orthorhombic CaZrO3(010) contacted by cubic ZrN(100), fit 2 by ML-r2SCAN+rVV10 with HSE06 band edges (remark: this method failed a lab check) -> electron barrier 0.86 eV